Estimates for ideal, clean interfaces

Pm-3m NbO(100) on I-42d CdSiAs2(110) by surrogate r²SCAN+rVV10 (remark: this method failed a lab check: work of separation) → interfacial work of separation 2.13 J/m²
C2/m Nb6C5(11-1) on C2/c CaAl4O7(100) by surrogate r²SCAN+rVV10 (remark: this method failed a lab check: work of separation) → interfacial work of separation 1.55 J/m²